Neural-network predictions for possibly hypothetical materials:

ML-r²SCAN+rVV10 predicts that gallium telluride monolayer/hafnium(0001) has a rigid work of separation of 1.8 J m⁻².
ML-r²SCAN+rVV10 predicts that gallium telluride monolayer/rhenium(0001) has a rigid work of separation of 1.2 J m⁻².
ML-r²SCAN+rVV10 gives MoSSe monolayer (S side down)/hafnium ditelluride a rigid work of separation of 0.3 J m⁻².
ML-r²SCAN+rVV10 gives platinum ditelluride monolayer/Nb₂CS₂ a rigid work of separation of 0.4 J m⁻².
ML-r²SCAN+rVV10 gives bismuth selenide monolayer/cadmium(10-10) a rigid work of separation of 0.5 J m⁻².
ML-r²SCAN+rVV10 predicts that molybdenum diselenide monolayer/CuZn(110) has a rigid work of separation of 0.7 J m⁻².
ML-r²SCAN+rVV10 gives WSSe monolayer (S side down)/copper(100) a rigid work of separation of 1.0 J m⁻².
ML-r²SCAN+rVV10 gives tin disulfide monolayer/CuZn(110) a rigid work of separation of 4.7 J m⁻².
ML-r²SCAN+rVV10 gives antimony telluride monolayer/zinc(10-10) a rigid work of separation of 0.4 J m⁻².
ML-r²SCAN+rVV10 gives monolayer Sb2Te3 on Rh(110) a rigid work of separation of 3.4 J m⁻².
ML-r²SCAN+rVV10 predicts that gallium telluride monolayer/Ti₃C₂Cl₂ has a rigid work of separation of 0.2 J m⁻².
ML-r²SCAN+rVV10 gives tungsten disulfide monolayer/nickel(110) a rigid work of separation of 1.5 J m⁻².
ML-r²SCAN+rVV10 gives monolayer α-In2Se3 (octahedral In down) on IrO2(110) a rigid work of separation of 1.0 J m⁻².
ML-r²SCAN+rVV10 predicts that monolayer SnS2 on Au(111) has a rigid work of separation of 0.6 J m⁻².
ML-r²SCAN+rVV10 predicts that monolayer Bi2Te3 on TaN(110) has a rigid work of separation of 2.7 J m⁻².
ML-r²SCAN+rVV10 gives monolayer SnS2 on Ru(11-20) a rigid work of separation of 7.4 J m⁻².